ML estimates for known or invented materials:

ML-r2SCAN+U predicts that MoGeO3 (C2/c) (at 300 K) has a heat capacity weighted anharmonic linewidth percent of frequency of 1.44.